Machine-learning estimates for real and hypothetical materials (not first-principles results).

Q: What does ML-r2SCAN+rVV10 with HSE06 band edges give for the Al3Sc(111)/MgTiO3(10−14) interface?
A: The electron barrier is 0.79 eV.